HfSe₂(0001) with a Ni₃S₂(011̄2) overlayer was studied in ML-r²SCAN+rVV10, where its shortest distance across the interface equals 2.53 angstrom.

The (130) surface of Pu2LiBiO6 (Cmcm) was studied in ML-r²SCAN+U, where its filled surface-state level above Ev equals 0.212 eV.